According to ML-r²SCAN, Sr20Ag3Hg2Pt15 (P-1) has an interband ε2 (1.5 eV) of 19.
At the ML-r²SCAN level, CrCu2Pt (I-4m2) shows an interband ε2 (1.5 eV) of 31.
At the ML-r²SCAN level, Ho6AsSe3S2 (C2/m) shows an interband ε2 (1.5 eV) of 5.7.
At the ML-r²SCAN level, Mg2Sn (P63/mmc) shows an interband ε2 (1.5 eV) of 18.
At the ML-r²SCAN level, Hf3W2Cu (P4/mmm) shows an interband ε2 (1.5 eV) of 22.
At the ML-r²SCAN level, LaCrAl4Si2 (P4/mmm) shows an interband ε2 (1.5 eV) of 29.
At the ML-r²SCAN level, La7YGe16Pt8Rh8 (R-3) shows an interband ε2 (1.5 eV) of 20.
At the ML-r²SCAN level, ScBiPt (P63/mmc) shows an interband ε2 (1.5 eV) of 24.